Zr3TiSiCO12 in I-4
functional: ML-r²SCAN
hole effective mass: 4.1 m_0